Rough figures, taken from calculations and perturbed at random

Within approximate HSE06, Al on Si's site next to interstitial Si in diamond cubic Si (Fd-3m) (remark: Al_Si–Si_i(+1) has rearranged away from the named sites) is found to have an Eb (Al_Si (q = -1) + Si_i (q = +2) -> (Al_Si-Si_i) (q = +1), positive means attraction) of 1.62 eV.